Estimates, from a fitted model

Columns: ML-estimated band gap E_g [eV]; ML-estimated characteristic Debye temperature [kelvin]
LuGa3(BO3)4 is 6.1, 586
As₀.₀₂P₀.₉₈ is 0.46, 302
AgInGeSe4 is 1.7, 187
Hf₀.₉₃Sn₀.₀₇S₂ is 1.9, 230
La2P2ClO9 is 6.8, 414
Ba₂ZnGe₂S₇ (space group P4̄2₁m, No. 113) is 3.3, 253
FeI1.99F0.01 (space group P-3m1) is 4.9, 137
Tl2Ag2SnS4 is 1.9, 153